- monoclinic Hg2(TeO4)(OH)2 [C2/c, No. 15]: ML-r2SCAN with spin–orbit coupling valence spin splitting coefficient α 0.0000 eV Å
- rhombohedral Sr4Hf3Si(BO3)8 [R-3, No. 148]: ML-r2SCAN with spin–orbit coupling valence spin splitting coefficient α 0.0000 eV Å
- K2PbF4 [Pbam]: ML-r2SCAN with spin–orbit coupling valence spin splitting coefficient α 0.0000 eV Å
- SrLa2Mg2O6 [Pmc21]: ML-r2SCAN with spin–orbit coupling valence spin splitting coefficient α 0.0947 eV Å
- monoclinic Ge16H12Br4O4Zn [Cm, No. 8]: ML-r2SCAN with spin–orbit coupling valence spin splitting coefficient α 0.1512 eV Å
- monoclinic CH6GeI3S3 [P2_1/c, No. 14]: ML-r2SCAN with spin–orbit coupling valence spin splitting coefficient α 0.0000 eV Å
- Ta4Sb2PbO15 [P3]: ML-r2SCAN with spin–orbit coupling valence spin splitting coefficient α 0.0779 eV Å
- KLu2Mg7As7O28 [P21/m]: ML-r2SCAN with spin–orbit coupling valence spin splitting coefficient α 0.0000 eV Å
- rhombohedral potassium technetium selenide K4Tc6Se13 [R3m, No. 160]: ML-r2SCAN with spin–orbit coupling valence spin splitting coefficient α 0.0829 eV Å
- monoclinic Cs2Au2HgBi2 intermetallic [C2/m, No. 12]: ML-r2SCAN with spin–orbit coupling valence spin splitting coefficient α 0.0000 eV Å
- tetragonal barium magnesium hafnium oxide BaMg2Hf2O7 [I4/mmm, No. 139]: ML-r2SCAN with spin–orbit coupling valence spin splitting coefficient α 0.0000 eV Å
- NaCd2GaSe4 [Pmn21]: ML-r2SCAN with spin–orbit coupling valence spin splitting coefficient α 0.1046 eV Å
- half-Heusler YPtSb: ML-r2SCAN with spin–orbit coupling valence spin splitting coefficient α 0.1966 eV Å
- BiBSe3 [P21/c]: ML-r2SCAN with spin–orbit coupling valence spin splitting coefficient α 0.0000 eV Å
- rhombohedral KIO3 [R3m, No. 160]: ML-r2SCAN with spin–orbit coupling valence spin splitting coefficient α 0.4473 eV Å
- rhombohedral ordered Cu2Si0.5Ge0.5O4 [R3, No. 146]: ML-r2SCAN with spin–orbit coupling valence spin splitting coefficient α 0.0773 eV Å
- hexagonal K2Rb4Zr3Se3S6 [P6_3/mmc, No. 194]: ML-r2SCAN with spin–orbit coupling valence spin splitting coefficient α 0.0000 eV Å
- Sc4AsN4Br3 [Amm2]: ML-r2SCAN with spin–orbit coupling valence spin splitting coefficient α 0.0949 eV Å
- monoclinic lutetium cobalt tin fluoride LuCoSn2F13 [P2, No. 3]: ML-r2SCAN with spin–orbit coupling valence spin splitting coefficient α 0.0544 eV Å
- Tl3OI [P63/mmc]: ML-r2SCAN with spin–orbit coupling valence spin splitting coefficient α 0.0000 eV Å
- Sr(AsF6)(BF4) [Pnma]: ML-r2SCAN with spin–orbit coupling valence spin splitting coefficient α 0.0000 eV Å
- tetragonal LiTi3AlSn4Te22 [I-4, No. 82]: ML-r2SCAN with spin–orbit coupling valence spin splitting coefficient α 0.2675 eV Å
- orthorhombic Hg2I3F [Pmm2, No. 25]: ML-r2SCAN with spin–orbit coupling valence spin splitting coefficient α 0.2396 eV Å
- C6H8BrN [Pnma]: ML-r2SCAN with spin–orbit coupling valence spin splitting coefficient α 0.0000 eV Å